Formula  Symmetry  Method  Birefringence at long wavelengths
C16H21AgOP  P-1, #2  ML-r²SCAN+rVV10 shifted to the HSE06 gap  0.181
Cd3 Li2 Mg3 P15 Si6  P4_2/nmc, #137  ML-r²SCAN shifted to the HSE06 gap  0.114
Ba2ScAlS5  Cmc21  ML-r²SCAN+rVV10 shifted to the HSE06 gap  0.049
Br8 Pb1 Tl6  R-3, #148  ML-r²SCAN+rVV10 shifted to the HSE06 gap  0.0167
Br1 Cs3 F2  P-3m1, #164  ML-r²SCAN+rVV10 shifted to the HSE06 gap  0.0082
Ca1 Hf1 Na1 O8 P1 Ti1  P2_1/m, #11  ML-r²SCAN shifted to the HSE06 gap  0.057
Bi2 La1 O6 Sc1  R3, #146  ML-r²SCAN shifted to the HSE06 gap+SOC  0.058
Br3 Cs1 Eu1  Pnma, #62  ML-r²SCAN+rVV10 shifted to the HSE06 gap  0.0077